Compound, Space group, Theory, Modulus of rigidity [GPa]
Ba3Na8SrCe4F32, Cm, ML-DFT-r2SCAN, 24.0
Sr2ScLi4Ru3, P-4m2, ML-DFT-r2SCAN, 17.7